Surrogate-model predictions

formula & functional & remark & ideal work of separation [J/m^2] \\
\hline
Fm-3m PrH2(111) on Fm-3m CoSi2(111) & ML-r2SCAN+rVV10 & - & 2.94 \\
PbTiO3(100) (Pm-3m)/Cu2HgSiTe4(001) (I-42m) interface & ML-r2SCAN+rVV10 & - & 0.71 \\
Re(0001) bonded to CaSnO3(001) & ML-r2SCAN+rVV10 & this method failed a lab check: a work of adhesion's change between two substrates & 2.31 \\
Co(0001) bonded to VB(101) & ML-r2SCAN+rVV10 & this method has passed no lab check, and failed one on pairs that react & 4.25 \\
V3B4(112) (Immm)/PaN(100) (Fm-3m) interface & ML-r2SCAN+rVV10 & - & 2.54 \\
4H SiC(10-10)/CaCrO4(110) (I4_1/amd) interface & ML-r2SCAN+rVV10 & - & 2.17 \\
Nd(0001) (P6_3/mmc)/YCu5(10-10) (P6/mmm) interface & ML-r2SCAN+rVV10 & - & 2.29 \\
P21/c As2Se3(010) on Fm-3m KH(100) & ML-r2SCAN+rVV10 & - & 0.33 \\
LaSe(100) (Fm-3m)/PdAs2(100) (Pa-3) interface & ML-r2SCAN+rVV10 & - & 2.14 \\
Si3Ge(210) (P-4m2) [diamond structure (310)]/BaI2(001) (Pnma) interface & ML-r2SCAN+rVV10 & - & 0.68 \\
Ba3SnO(100) (Pm-3m)/Ir(111) (Fm-3m) interface & ML-r2SCAN+rVV10 & - & 2.49 \\
Ni3B(010) (Pnma)/LiI(100) (Fm-3m) interface & ML-r2SCAN+rVV10 & this method failed a lab check: work of separation & 1.3 \\
TbHg(111) (Pm-3m)/Mo(110) (Im-3m) interface & ML-r2SCAN+rVV10 & - & 3.19 \\
Rh(110) (Fm-3m)/InTe(111) (Fm-3m) interface & ML-r2SCAN+rVV10 & - & 2.74 \\
ZrTe3(001) (P2_1/m)/Mg3P2(100) (Ia-3) interface & ML-r2SCAN+rVV10 & this method failed a lab check: work of separation & 0.39 \\
Cr(110) (Im-3m)/Ca4P2O(001) (I4/mmm) interface & ML-r2SCAN+rVV10 & this method failed a lab check: work of separation & 1.47 \\
BaAg5(10-10) (P6/mmm)/CrB(010) (Cmcm) interface & ML-r2SCAN+rVV10 & - & 1.99 \\
In(101) (I4/mmm)/CoB(001) (Pnma) interface & ML-r2SCAN+rVV10 & - & 2.62 \\
Pd7Se4(100) (P2_12_12)/SmRh(110) (Pm-3m) interface & ML-r2SCAN+rVV10 & - & 2.71 \\
Ir(100) (Fm-3m)/ZrIr3(100) (Pm-3m) interface & ML-r2SCAN+rVV10 & - & 7 \\
ErMg(100) (Pm-3m)/FeSn(0001) (P6/mmm) interface & ML-r2SCAN+rVV10 & - & 2.93 \\
Ta2Si(112) (I4/mcm)/Re(0001) (P6_3/mmc) interface & ML-r2SCAN+rVV10 & - & 4.83 \\
P4132 Mo3Al2C(100) on P4/mbm YB4(001) & ML-r2SCAN+rVV10 & - & 4.14 \\
P4/nmm BaHfN2(001) on I41/amd HfSiO4(110) & ML-r2SCAN+rVV10 & - & 0.56 \\
Fm-3m LaTe(100) on F-43m InP(110) & ML-r2SCAN+rVV10 & this method failed a lab check: work of separation & 1.04 \\
Ni(111) bonded to NbB(010) & ML-r2SCAN+rVV10 & this method has passed no lab check, and failed one on pairs that react & 4.66 \\
CuAu(001) (P4/mmm)/SrAs(10-10) (P-62m) interface & ML-r2SCAN+rVV10 & this method failed a lab check: work of separation & 1.92 \\
ZrSe3(101) (P2_1/m)/SrTiO3(100) (Pm-3m) interface & ML-r2SCAN+rVV10 & - & 0.53 \\
V3Sb(110) (Pm-3n)/Sr4As2O(001) (I4/mmm) interface & ML-r2SCAN+rVV10 & this method failed a lab check: work of separation & 1.79 \\
ZrGe(010) (Pnma)/Rh(100) (Fm-3m) interface & ML-r2SCAN+rVV10 & - & 4.44 \\
Fm-3m Pd(111) on Pmmn CuTe(001) & ML-r2SCAN+rVV10 & - & 1.59 \\
Mo(110) bonded to LiCl(110) & ML-r2SCAN+rVV10 & this method failed a lab check: a work of adhesion's change between two substrates & 0.78 \\